Output of a DFT surrogate for real and hypothetical materials (not simulated directly)

[ML-r²SCAN+rVV10] SrHgS2 (Pnnm), at 300 K: lattice thermal conductivity without isotope scattering = 1.9 W/m-K
[ML-r²SCAN+rVV10 with HSE06 band edges] SrRuO₃(100) [Pnma]/LaAlO₃(110) [Pm3̄m] Schottky contact (remark: this method failed a lab check): electron Schottky barrier = 2.3 eV
[ML-HSE06+SOC] In0.8125Ga0.1875P/Ge on InP(001) (remark: this method failed a lab check): E_c(Ge) - E_c(In₀.₈₁₂₅Ga₀.₁₈₇₅P) = -0.2 eV
[an ML model of a dielectric-dependent hybrid+SOC] SrSnO₃/KTa₀.₅Nb₀.₅O₃ interface, pseudomorphic on SrSn₀.₅Ti₀.₅O₃(001) (remark: this method failed a lab check): E_v(SrSnO₃) - E_v(KTa₀.₅Nb₀.₅O₃) = -0.6 eV
[ML-DD-RSH-CAM] NaLuPo2 (R-3m), Na vacancy (remark: further charges may be stable): (0/-) defect level above the top of the valence band = 0.0 eV
[ML-r²SCAN+rVV10 with HSE06 band edges] WS₂(0001) [P6₃/mmc] grown on SrBi₂Ta₂O₉(100) [Cmc2₁]: E_v(WS₂) - E_v(SrBi₂Ta₂O₉) = 2.7 eV
[ML-r²SCAN] Ti3Ni on amorphous Al2O3 (remark: a learned potential made the glass): work of separation with slabs frozen at the interface geometry = 3.6 J/m^2
[ML-r²SCAN+rVV10 with HSE06 band edges] CuZn(110)/LaAlO₃(101̄4) (rhombohedral perovskite type) stack: electron Schottky barrier = 1.6 eV
[ML-r²SCAN+rVV10] cesium thioantimonate(V) (Cs₃SbS₄) (Cmc2₁) (remark: without LO-TO splitting): maximum zone-center phonon frequency (no LO-TO splitting) = 383 1/cm
[ML-r²SCAN] BiRu2S4 (P-1), (001) surface: surface energy σ = 0.4 J/m^2
[ML-r²SCAN and r²SCAN+rVV10] ReP₃ (P6₃/m): high-frequency relative permittivity = 18
[ML-r²SCAN] TiNi/AlGaAs₂(001): interfacial energy σ = 0.3 J/m^2